These calculated values have been blurred a little, so none is exact

alpha-quartz SiO₂, C on the Si site paired with interstitial F (C_Si–Fᵢ) | approximate HSE06 hybrid DFT (remark: C_Si–F_i(0) can rearrange into a lower defect; C_Si–F_i can rearrange into a lower defect; F_i can rearrange into a lower defect) | E_bind (C_Si (q = 0) + Fᵢ (q = 0) ⇌ (C_Si-Fᵢ) (q = 0), energy released on pairing): 1.12 eV
baddeleyite-type HfO₂, Sc on the Hf site paired with interstitial H (Sc_Hf–Hᵢ) | approximate HSE06 hybrid DFT | E_bind (E_F = E_v + E_g/2, energy released on pairing): 0.61 eV
β-SiC, Al on the Si site paired with N on the C site (Al_Si–N_C) | approximate HSE06 hybrid DFT | E_bind (Al_Si (q = -1) + N_C (q = +1) ⇌ (Al_Si-N_C) (q = 0), energy released on pairing): 1.19 eV
hafnon (HfSiO₄), N on the O site paired with interstitial H (N_O–Hᵢ) | approximate HSE06 hybrid DFT | E_bind (neutral defects, energy released on pairing): 5.69 eV
beta-Ga₂O₃, Li on the Ga site paired with Li on the Ga site (Li_Ga–Li_Ga) | approximate HSE06 hybrid DFT (remark: Li_Ga–Li_Ga(-4) may not be converged) | E_bind (Li_Ga (q = -2) + Li_Ga (q = -2) ⇌ (Li_Ga-Li_Ga) (q = -4), energy released on pairing): -1.86 eV
cassiterite (SnO₂), Sb on the Sn site paired with a Sn-site vacancy (Sb_Sn–V_Sn) | approximate HSE06 hybrid DFT (remark: the host may rearrange around Sb_Sn–v_Sn(0); Sb_Sn–v_Sn can rearrange into a lower defect; v_Sn(0) can rearrange into a lower defect; the host may rearrange around v_Sn(0); v_Sn can rearrange into a lower defect) | E_bind (neutral defects, energy released on pairing): 1.74 eV
hexagonal GaN, Li on the Ga site paired with interstitial Li (Li_Ga–Liᵢ) | approximate HSE06 hybrid DFT | E_bind (neutral defects, energy released on pairing): 3.61 eV
rhombohedral LaAlO3 in R-3c, vacancy of La next to a vacancy of O | approximate HSE06 hybrid DFT | E_bind (V_La (q = -3) + V_O (q = +1) ⇌ (V_La-V_O) (q = -2), energy released on pairing): 0.51 eV
InGaZnO4 in P2/m, N on O's site next to Sn on Ga's site, an ordered alloy | approximate HSE06 hybrid DFT | E_bind (neutral defects, energy released on pairing): 1.91 eV
hexagonal La₂O₃, Si on the La site paired with a La-site vacancy (Si_La–V_La) | approximate HSE06 hybrid DFT (remark: the host may rearrange around Si_La–v_La(-4); Si_La–v_La(-4) may not be converged; Si_La–v_La can rearrange into a lower defect) | E_bind (Si_La (q = -1) + V_La (q = -3) ⇌ (Si_La-V_La) (q = -4), energy released on pairing): 0.32 eV
rutile (TiO₂), O-site vacancy paired with interstitial H (V_O–Hᵢ) | approximate HSE06 hybrid DFT (remark: sensitive to the host's soft mode; the atom fills the vacancy) | E_bind (neutral defects, energy released on pairing): 1.03 eV
zincblende InP, Be on the In site paired with a P-site vacancy (Be_In–V_P) | approximate HSE06 hybrid DFT | E_bind (Be_In (q = -1) + V_P (q = +3) ⇌ (Be_In-V_P) (q = +2), energy released on pairing): 1.62 eV
zincblende CdTe, Ag on the Cd site paired with a Te-site vacancy (Ag_Cd–V_Te) | approximate HSE06 hybrid DFT | E_bind (Ag_Cd (q = -1) + V_Te (q = 0) ⇌ (Ag_Cd-V_Te) (q = -1), energy released on pairing): 0.34 eV
diamond cubic Si in Fd3̄m, Pt at a substitutional site paired with interstitial O (Pt_Si–Oᵢ) | approximate HSE06 hybrid DFT | E_bind (Pt_Si (q = -1) + Oᵢ (q = 0) ⇌ (Pt_Si-Oᵢ) (q = -1), energy released on pairing): 0.65 eV
Si₂N₂O in Cmc2₁, N antisite on the O site paired with a N antisite on the O site (N_O–N_O) | approximate HSE06 hybrid DFT | E_bind (N_O (q = 0) + N_O (q = +1) ⇌ (N_O-N_O) (q = +1), energy released on pairing): 2.08 eV
alpha-Ge, N at a substitutional site paired with P at a substitutional site (N_Ge–P_Ge) | approximate HSE06 hybrid DFT | E_bind (neutral defects, energy released on pairing): 1.35 eV
wurtzite AlN, Ga on the Al site paired with Y on the Al site (Ga_Al–Y_Al) | approximate HSE06 hybrid DFT | E_bind (neutral defects, energy released on pairing): -0.09 eV
HfZrO4 in Pc, Ti on Hf's site next to interstitial H, an ordered alloy | approximate HSE06 hybrid DFT | E_bind (E_F = E_v + E_g/2, energy released on pairing): 0.17 eV
corundum (Al₂O₃), La on the Al site paired with an O-site vacancy (La_Al–V_O) | approximate HSE06 hybrid DFT | E_bind (La_Al (q = 0) + V_O (q = 0) ⇌ (La_Al-V_O) (q = 0), energy released on pairing): 1.02 eV
zinc-blende GaAs in F-43m, Se on As's site next to Sn on Ga's site | approximate HSE06 hybrid DFT | E_bind (n-type limit, E_F = E_c, energy released on pairing): 0.39 eV
β-Si₃N₄, C on the N site paired with interstitial O (C_N–Oᵢ) | approximate HSE06 hybrid DFT | E_bind (C_N (q = +1) + Oᵢ (q = 0) ⇌ (C_N-Oᵢ) (q = +1), energy released on pairing): 2.33 eV
monoclinic ZrO2 in P21/c, La on Zr's site next to Si on Zr's site | approximate HSE06 hybrid DFT (remark: the host may rearrange around La_Zr–Si_Zr(+2); the host may rearrange around La_Zr(+1)) | E_bind (La_Zr (q = +1) + Si_Zr (q = +1) ⇌ (La_Zr-Si_Zr) (q = +2), energy released on pairing): 0.77 eV
wurtzite ZnO in P6₃mc, Ga on the Zn site paired with interstitial H (Ga_Zn–Hᵢ) | approximate HSE06 hybrid DFT | E_bind (neutral defects, energy released on pairing): -0.39 eV
diamond (C), S at a substitutional site paired with S at a substitutional site (S_C–S_C) | approximate HSE06 hybrid DFT | E_bind (neutral defects, energy released on pairing): 1.9 eV